Machine-learning estimates, not calculations

Compound & Functional & Remark & Work of separation [J/m²] \\
\hline
Fm-3m K$_2$S(110) deposited on I-42d CaGeN$_2$(110) & ML-estimated r2SCAN+rVV10 & - & 0.61 \\
Cmcm CaSO4(010) on Fm-3m Rb2PtCl6(100) & ML-estimated r2SCAN+rVV10 & - & 0.23 \\
P6$_3$/mmc Sr(10-11) deposited on P6$_3$/mmc Dy(10-11) & ML-estimated r2SCAN+rVV10 & - & 1.16 \\
Cmcm KCuO$_2$(010) deposited on Pbca HfO$_2$(010) & ML-estimated r2SCAN+rVV10 & - & 0.32 \\
I4/mcm Co$_2$B(110) deposited on R32 Ni$_3$Se$_2$(10-11) & ML-estimated r2SCAN+rVV10 & - & 2.56 \\
P6/mmm YB2(11-20) on Cmcm Y3Ge4(001) & ML-estimated r2SCAN+rVV10 & - & 2.2 \\
CoAl(110) on a SnO2-terminated BaSnO$_3$(001) substrate & ML-estimated r2SCAN+rVV10 & this method failed a lab check: a work of adhesion's change between two substrates & 2.1 \\
Fd-3m LiGa(110) deposited on I4/mmm VNi$_3$(101) & ML-estimated r2SCAN+rVV10 & - & 3.25 \\
P6$_3$/mmc Re(10-11) deposited on P6$_3$/mmc Cr$_2$AlC(10-10) & ML-estimated r2SCAN+rVV10 & - & 3.34 \\
Pm-3m HoTl(110) deposited on Pnnm CrB$_4$(101) & ML-estimated r2SCAN+rVV10 & - & 2.82 \\
Pnma CoB(210) deposited on Pbca ZnSb(100) & ML-estimated r2SCAN+rVV10 & this method failed a lab check: work of separation & 1.87 \\
I4/mmm TiAl$_3$(112) deposited on P4$_1$2$_1$2 SiO$_2$(101) & ML-estimated r2SCAN+rVV10 & this method failed a lab check: work of separation & 2.26 \\
Pm-3m LaMg(110) deposited on Fm-3m Cu(110) & ML-estimated r2SCAN+rVV10 & - & 2.7 \\
Fm-3m CoSi$_2$(111) deposited on P6$_3$/mmc Dy(0001) & ML-estimated r2SCAN+rVV10 & - & 3.93 \\
Fe(110) on a MoB$_2$(01−12) substrate & ML-estimated r2SCAN+rVV10 & this method has passed no lab check, and failed one on pairs that react & 4.13 \\
Fm-3m ErSb(100) deposited on F-43m ZnSe(110) & ML-estimated r2SCAN+rVV10 & this method failed a lab check: work of separation & 0.51 \\
Pmmn TaNi$_3$(100) deposited on Fm-3m Au(111) & ML-estimated r2SCAN+rVV10 & - & 3.48 \\
R-3m LiPb(01-12) on I-42d SiO2(100) & ML-estimated r2SCAN+rVV10 & this method failed a lab check: work of separation & 1.83 \\
Fm-3m Ag(100) deposited on Pnma SnSe(100) & ML-estimated r2SCAN+rVV10 & this method failed a lab check: work of separation & 0.92 \\
Fm-3m Ag(110) deposited on Ia-3 Sc$_2$O$_3$(110) & ML-estimated r2SCAN+rVV10 & this method failed a lab check: work of separation & 0.91 \\
P2$_1$/m HfSe$_3$(001) deposited on C2/c SrAl$_4$O$_7$(100) & ML-estimated r2SCAN+rVV10 & - & 0.3 \\
P4/mbm Mo$_3$B$_2$(201) deposited on I4$_1$md NbAs(001) & ML-estimated r2SCAN+rVV10 & - & 4.6 \\
Fm-3m NbC(100) deposited on F-43m YNiBi(110) & ML-estimated r2SCAN+rVV10 & this method failed a lab check: work of separation & 1.69 \\
Cmcm NiB(010) deposited on P6$_3$/mmc AuSn(10-11) & ML-estimated r2SCAN+rVV10 & - & 1.96 \\